Please note that all values here are machine-learned estimates of the indicated method's results, not actual calculations or measurements. Some random noise has been added.

In this work, the segregation energy (minimum dopant energy over interface sites minus its energy within the semiconductor) for the Sb-on-Ge substitution located at the Ge(001)/V (bcc) boundary (remark: an idealized interface) at the surrogate r2SCAN level is -1.48 eV.
Surrogate HSE06 predicts the binding energy for the nearest-neighbour pair of the vanadium interstitial and Fe on a host lattice site in Si (remark: all defects neutral) to be 2.19 eV.
For Cu(111) on B-ended aluminium diboride-type MgB2(10-14) with 2/3 ML of Cl between them (remark: this method has passed no lab check, and failed one on pairs that react), surrogate r2SCAN+rVV10 gives the interfacial work of separation as 0.3 J/m².
According to surrogate r2SCAN, the best-site segregation energy for ZrSi on Si(110) with Te on the Si sublattice at the interface (remark: an idealized interface) equals -1.3 eV.
For the nearest-neighbour pair of one Be atom in place of a host In atom and the C_i defect in InP, the neutral-state binding energy expected from surrogate HSE06 is 1.6 eV.
Q: What is the surrogate HSE06 pairing energy (isolated neutral defects minus neutral pair, positive if bound) for the product of an added C atom on top of the layer falling into an empty Se lattice site in monolayer WSe2? A: about 3.1 eV.
The neutral-state binding energy for Be on a host lattice site adjacent to a single F interstitial in Si (Fd-3m), according to surrogate HSE06, is 1.9 eV.
The surrogate r2SCAN number for the relaxed work of separation (cost per unit area of detaching the film, with the impurity on the more favourable face) of Au(001) on ZnF2(110) (rutile structure) with O at 0.83 monolayer coverage between them (remark: not checked against measurements) is 0.1 J/m².
The surrogate r2SCAN+rVV10 number for the relaxed separation work of the Rh(111)/olivine-type BeAl2O4(100) interface after the addition of 4.1e14 H atoms per square centimetre (remark: this method failed a lab check: a work of adhesion's change between two substrates) is 1.7 J/m2.
The value we adopt for the surrogate r2SCAN best-site segregation energy of B at an interstitial site at the interface of Si(111) with an overlayer of PtGe (remark: an idealized interface) is -1.87 eV.
Entry for Ag(111) on Pd2Si(11-21) (Fe2P structure) with H at an areal density of 5.6 nm^-2 trapped beneath the film (remark: not checked against measurements): surrogate r2SCAN separation energy per unit area (after relaxation, impurity kept on the side that minimizes the energy) = 1.45 J/m².
Density functional theory with surrogate HSE06 puts the neutral-pair binding energy for ZnSe with one N atom in place of a host Se atom sitting right next to Cr at an interstitial site at about 3.25 eV.
According to surrogate r2SCAN, the energy of segregation (dopant at the optimal interface site minus dopant in the semiconductor) for amorphous La2O3 on Si(001) with an extra W atom between lattice sites at the interface (remark: an idealized interface; a learned potential made the glass) equals about 0.68 eV.
